Estimates for ideal, clean interfaces

Within ML-predicted r2SCAN+rVV10, a film of LaSe(100) [Fm-3m] on Ag<sub>2</sub>SO<sub>4</sub>(001) [Fddd] (remark: this method failed a lab check: work of separation) is found to have a work of separation per unit area of 1.44 J/m^2.
Within ML-predicted r2SCAN+rVV10, a film of SiC(111)A [F-43m] on Cs<sub>2</sub>SnCl<sub>6</sub>(111) [Fm-3m] is found to have a work of separation per unit area of 0.94 J/m^2.
a film of BaMoO<sub>3</sub>(100) [Pm-3m] on InSb(100) [F-43m] was studied in ML-predicted r2SCAN+rVV10 (remark: this method failed a lab check: work of separation), where its work of separation per unit area equals 0.95 J/m^2.
Im-3m Mo(111) on P-3m1 Pr2O2S(01-11) was studied in ML-predicted r2SCAN+rVV10 (remark: this method failed a lab check: work of separation), where its work of separation per unit area equals 1.67 J/m^2.
P4132 Ta3Al2C(100) on R-3m BaNiF6(10-10) was studied in ML-predicted r2SCAN+rVV10 (remark: this method failed a lab check: work of separation), where its work of separation per unit area equals 4.02 J/m^2.
a film of Ti(0001) [P6<sub>3</sub>/mmc] on PrHg(111) [Pm-3m] was studied in ML-predicted r2SCAN+rVV10, where its work of separation per unit area equals 2.53 J/m^2.
Within ML-predicted r2SCAN+rVV10, Fm-3m Ca(100) on P-6m2 LiPd(10-11) is found to have a work of separation per unit area of 1.63 J/m^2.
a film of ScB<sub>12</sub>(110) [Fm-3m] on ZrMo<sub>2</sub>(110) [Fd-3m] was studied in ML-predicted r2SCAN+rVV10, where its work of separation per unit area equals 6.02 J/m^2.
a film of ThSe(100) [Fm-3m] on MoO<sub>2</sub>(001) [P4<sub>2</sub>/mnm] was studied in ML-predicted r2SCAN+rVV10, where its work of separation per unit area equals 2.49 J/m^2.
a film of BaPd(010) [Cmcm] on AgGaS<sub>2</sub>(110) [I-42d] was studied in ML-predicted r2SCAN+rVV10 (remark: this method failed a lab check: work of separation), where its work of separation per unit area equals 1.17 J/m^2.
Pm-3m NiAl(110) on Pm-3m ZrIr3(111) was studied in ML-predicted r2SCAN+rVV10, where its work of separation per unit area equals 4.09 J/m^2.
P63/mmc Zr(0001) on P4/nmm Ta2Se(001) was studied in ML-predicted r2SCAN+rVV10, where its work of separation per unit area equals 1.96 J/m^2.
Within ML-predicted r2SCAN+rVV10, a film of TiAl<sub>3</sub>(112) [I4/mmm] on Mo(110) [Im-3m] is found to have a work of separation per unit area of 4.71 J/m^2.
Within ML-predicted r2SCAN+rVV10, a film of MgAu(110) [Pm-3m] on Er(0001) [P6<sub>3</sub>/mmc] is found to have a work of separation per unit area of 2.43 J/m^2.
Within ML-predicted r2SCAN+rVV10, a film of Ni<sub>2</sub>In<sub>3</sub>(0001) [P-3m1] on RbNdO<sub>2</sub>(0001) [R-3m] (remark: this method failed a lab check: work of separation) is found to have a work of separation per unit area of 0.5 J/m^2.
Within ML-predicted r2SCAN+rVV10, a film of HfO<sub>2</sub>(110) [Fm-3m] on BN(110) [F-43m] is found to have a work of separation per unit area of 2.49 J/m^2.
Within ML-predicted r2SCAN+rVV10, a film of Ca<sub>2</sub>Pt<sub>3</sub>O<sub>8</sub>(0001) [R-3m] on 6H SiC(0001)A is found to have a work of separation per unit area of 3.45 J/m^2.
a film of ZrAl<sub>3</sub>(101) [I4/mmm] on RbLaSe<sub>2</sub>(0001) [R-3m] was studied in ML-predicted r2SCAN+rVV10 (remark: this method failed a lab check: work of separation), where its work of separation per unit area equals 0.28 J/m^2.
Within ML-predicted r2SCAN+rVV10, R-3m Bi(0001) on I41md TaAs(103) is found to have a work of separation per unit area of 0.67 J/m^2.
Within ML-predicted r2SCAN+rVV10, a film of Ta<sub>2</sub>AlC(0001) [P6<sub>3</sub>/mmc] on CuInO<sub>2</sub>(11-20) [R-3m] (remark: this method failed a lab check: work of separation) is found to have a work of separation per unit area of 3.51 J/m^2.
Fd-3m La2Zr2O7(110) on P-43m Cu3VS4(110) was studied in ML-predicted r2SCAN+rVV10, where its work of separation per unit area equals 0.77 J/m^2.
Within ML-predicted r2SCAN+rVV10, a film of ZrIr<sub>3</sub>(110) [Pm-3m] on NbIr(100) [P4/mmm] is found to have a work of separation per unit area of 7.29 J/m^2.
a film of MnPt(101) [P4/mmm] on ZnO(10-10) [P6<sub>3</sub>mc] was studied in ML-predicted r2SCAN+rVV10 (remark: this method failed a lab check: work of separation), where its work of separation per unit area equals 1.71 J/m^2.
a film of ZrRu(100) [Pm-3m] on PdSe<sub>2</sub>(001) [Pbca] was studied in ML-predicted r2SCAN+rVV10 (remark: this method failed a lab check: work of separation), where its work of separation per unit area equals 3.25 J/m^2.